# Surrogate-model predictions for known or invented materials (not first-principles results)

[ML-DFT-r2SCAN] ThTiV2Se6 (C2/m, #12), at 300 kelvin: lattice thermal conductivity along [001] = 2.40 W/(m·K)
[ML-DFT-r2SCAN] ThAg2P2 (P-3m1, #164), at 300 kelvin: lattice thermal conductivity along [001] = 2.13 W/(m·K)
[ML-DFT-r2SCAN] DyBe3Al5C6 (Cm, #8), at 300 kelvin: lattice thermal conductivity along [001] = 12.3 W/(m·K)
[ML-r²SCAN+rVV10] CsCa8Ag3Te6S4 (P1, #1), at 300 kelvin: lattice thermal conductivity along [001] = 0.65 W/(m·K)
[ML-r²SCAN+rVV10] EuMg2Bi2 (P-3m1), at 300 K: lattice thermal conductivity along [001] = 4.8 W/(m·K)
[ML-DFT-r2SCAN] CsBa(CO3)F (P-62m, #189), at 300 kelvin: lattice thermal conductivity along [001] = 1.04 W/(m·K)
[ML-DFT-r2SCAN] Be2ZnGaN3 (P63/mmc), at 300 K: lattice thermal conductivity along [001] = 17.4 W/(m·K)
[ML-r²SCAN+rVV10] MgHfSe3 (Fddd, #70), at 300 kelvin: lattice thermal conductivity along [001] = 2.78 W/(m·K)
[ML-DFT-r2SCAN] Ce3GeGaS7 (P63, #173), at 300 kelvin: lattice thermal conductivity along [001] = 2.25 W/(m·K)
[ML-r²SCAN+rVV10] CaAlBS4 (Ama2), at 300 K: lattice thermal conductivity along [001] = 3.45 W/(m·K)
[ML-r²SCAN+rVV10] Fr2NaBi (P63/mmc, #194), at 300 kelvin: lattice thermal conductivity along [001] = 0.52 W/(m·K)
[ML-r²SCAN+U] Ni2Tc3O8 (C2/m, #12), at 300 kelvin: lattice thermal conductivity along [001] = 21.2 W/(m·K)
[ML-r²SCAN+rVV10] LaCdAsSe (R-3m, #166), at 300 kelvin: lattice thermal conductivity along [001] = 1.41 W/(m·K)
[ML-DFT-r2SCAN] Ca2MoO5 (C2, #5), at 300 kelvin: lattice thermal conductivity along [001] = 5.6 W/(m·K)
[ML-r²SCAN+rVV10] Ag2BiAsSe4 (Pmn21, #31), at 300 kelvin: lattice thermal conductivity along [001] = 0.41 W/(m·K)
[ML-r²SCAN+rVV10] YGaS3 (Ama2, #40), at 300 kelvin: lattice thermal conductivity along [001] = 3.17 W/(m·K)
[ML-r²SCAN+rVV10] GeNpTe3 (R-3), at 300 K: lattice thermal conductivity along [001] = 0.98 W/(m·K)
[ML-DFT-r2SCAN] CsSr(CO3)F (Pcca, #54), at 300 kelvin: lattice thermal conductivity along [001] = 0.97 W/(m·K)
[ML-r²SCAN+U] CdSiO3 (R-3c), at 300 K: lattice thermal conductivity along [001] = 7.7 W/(m·K)
[ML-DFT-r2SCAN] MgZnHf2O6 (R3), at 300 K: lattice thermal conductivity along [001] = 4.6 W/(m·K)
[ML-r²SCAN+rVV10] Ti2GeO6 (C2/m, #12), at 300 kelvin: lattice thermal conductivity along [001] = 10.6 W/(m·K)
[ML-r²SCAN+rVV10] K2NaInP2 (Ibam, #72), at 300 kelvin: lattice thermal conductivity along [001] = 2.70 W/(m·K)
[ML-DFT-r2SCAN] Cs2NaRhH6 (P-3m1, #164), at 300 kelvin: lattice thermal conductivity along [001] = 3.49 W/(m·K)
[ML-r²SCAN+rVV10] Zn3AsN (Pnma, #62), at 300 kelvin: lattice thermal conductivity along [001] = 1.26 W/(m·K)
[ML-DFT-r2SCAN] La6BeSi4PdO20 (C2/m, #12), at 300 kelvin: lattice thermal conductivity along [001] = 2.38 W/(m·K)
[ML-DFT-r2SCAN] In2SnO5 (Pnnm, #58), at 300 kelvin: lattice thermal conductivity along [001] = 4.6 W/(m·K)
[ML-r²SCAN+U] Rb4Ti2Te3S3O24 (P3, #143), at 300 kelvin: lattice thermal conductivity along [001] = 0.56 W/(m·K)
[ML-DFT-r2SCAN] Si2BAs (I-42d, #122), at 300 kelvin: lattice thermal conductivity along [001] = 94 W/(m·K)
[ML-DFT-r2SCAN] BaB5O7F3 (Cmc21, #36), at 300 kelvin: lattice thermal conductivity along [001] = 1.27 W/(m·K)
[ML-r²SCAN+rVV10] Ca2TiSe4 (C2/m), at 300 K: lattice thermal conductivity along [001] = 1.87 W/(m·K)
[ML-r²SCAN+rVV10] MgGa2SiS6 (I41/acd, #142), at 300 kelvin: lattice thermal conductivity along [001] = 3.7 W/(m·K)
[ML-DFT-r2SCAN] TiGe3O8 (Immm, #71), at 300 kelvin: lattice thermal conductivity along [001] = 23.4 W/(m·K)